Surrogate-model predictions for possibly hypothetical materials

Task: estimate the ML-HSE06 result for the point defect O_i in At3BO3 (R-3c) (remark: further charges may be stable).
Answer: donor level (1+/0) above Ev 0.26 eV